Surrogate-model predictions

Within estimated HSE06, an Y$_{\mathrm{Hf}}$-K$_{\mathrm{i}}$ pair in baddeleyite-type hafnia is found to have an E$_{bind}$ (Fermi level in the middle of the gap, positive = bound) of 0.35 eV.